Values estimated by a neural network for possibly hypothetical materials:

When S vacancy in AuMoS3 (Pnma) (in the growth that favours it most) is calculated with ML-r2SCAN with HSE06 band edges (remark: further charges may be stable), the formation energy with the Fermi level at midgap is 1.53 eV.

When Ru2Rh3Pt4(010) surface (C2/m) is calculated with ML-r2SCAN meta-GGA, the surface formation energy is 2.40 J/m².

We ran ML-r2SCAN+rVV10 with HSE06 band edges on Fm-3m Rb2S(111) on a Pa-3 NiP2(100) substrate and found that its VBM of Rb2S relative to NiP2 is 0.27 eV.

When a neutral missing silicon atom in Ba3MgSi2O8 (Fd-3) (in the silicon-rich limit) is calculated with ML-r2SCAN meta-GGA, the E_form is 12.97 eV.